Surrogate-model predictions

1. θ-Al2O3 (C2/m), (As_{O} + Cl_{i}) complex: ML-HSE06 hybrid DFT (remark: shallow levels aren't counted) charge-state transition level (−/2−) referenced to the VBM 4.7 eV
2. monoclinic HfO2, (I_{O} + N_{i}) complex: ML-predicted HSE06 hybrid DFT (remark: shallow levels aren't counted) charge-state transition level (6+/4+) referenced to the VBM 0.49 eV
3. rutile SnO2 (P4_2/mnm), (Li_{Sn} + V_{O}) complex: ML-estimated HSE06 hybrid DFT (remark: shallow levels aren't counted) charge-state transition level (+/0) referenced to the VBM 0.62 eV
4. alpha-quartz SiO2, (C_{O} + Lu_{Si}) complex: ML-HSE06 hybrid DFT (remark: shallow levels aren't counted) charge-state transition level (−/2−) referenced to the VBM 5.75 eV
5. InGaZnO4 (P2/m), (Ba_{Ga} + Sn_{In}) complex, ordered alloy structure: ML-estimated HSE06 hybrid DFT (remark: shallow levels aren't counted) charge-state transition level (2+/+) referenced to the VBM 0.52 eV
6. alpha-quartz GeO2 (P3121), Ti on Ge's site next to a vacancy of Ge: ML-predicted HSE06 hybrid DFT (remark: shallow levels aren't counted) charge-state transition level (+/0) referenced to the VBM 1.13 eV
7. bixbyite In2O3, (Fe_{In} + Si_{In}) complex: ML-estimated HSE06 hybrid DFT (remark: shallow levels aren't counted) charge-state transition level (+/0) referenced to the VBM 2.13 eV
8. wurtzite BeO, (As_{Be} + K_{i}) complex: estimated HSE06 hybrid DFT (remark: shallow levels aren't counted) charge-state transition level (3+/2+) referenced to the VBM 1.92 eV
9. BN (F-43m), (Mn_{B} + O_{N}) complex: surrogate HSE06 hybrid DFT (remark: shallow levels aren't counted) charge-state transition level (+/0) referenced to the VBM 1.95 eV
10. cubic Sc2O3, (Ga_{O} + Te_{O}) complex: ML-HSE06 hybrid DFT (remark: shallow levels aren't counted) charge-state transition level (3+/+) referenced to the VBM 2.75 eV
11. monoclinic ZrO2 (P2_1/c), (S_{O} + V_{O}) complex: estimated HSE06 hybrid DFT (remark: shallow levels aren't counted) charge-state transition level (8+/6+) referenced to the VBM 0.59 eV
12. beta-Si3N4, (Si_{N} + Na_{i}) complex: ML-estimated HSE06 hybrid DFT (remark: shallow levels aren't counted) charge-state transition level (0/2−) referenced to the VBM 5.05 eV
13. rutile TiO2 (P4_2/mnm), (F_{O} + Si_{Ti}) complex: ML-HSE06 hybrid DFT (remark: shallow levels aren't counted) charge-state transition level (+/0) referenced to the VBM 3.16 eV
14. 4H-SiC (P6_3mc), (B_{C} + F_{i}) complex: ML-predicted HSE06 hybrid DFT (remark: shallow levels aren't counted) charge-state transition level (2+/+) referenced to the VBM 0.33 eV
15. sinoite (Si2N2O), (Y_{Si} + Cl_{i}) complex: surrogate HSE06 hybrid DFT (remark: shallow levels aren't counted) charge-state transition level (−/2−) referenced to the VBM 3.53 eV
16. wurtzite AlN, (Fe_{Al} + I_{N}) complex: surrogate HSE06 hybrid DFT (remark: shallow levels aren't counted) charge-state transition level (0/−) referenced to the VBM 4.95 eV
17. wurtzite GaN (P6_3mc), (Cu_{Ga} + Sn_{Ga}) complex: ML-HSE06 hybrid DFT (remark: shallow levels aren't counted) charge-state transition level (+/0) referenced to the VBM 0.29 eV
18. ordered Hf0.5Zr0.5O2 (Pc), (Y_{Hf} + Li_{i}) complex, ordered alloy structure: estimated HSE06 hybrid DFT (remark: shallow levels aren't counted) charge-state transition level (0/2−) referenced to the VBM 5.33 eV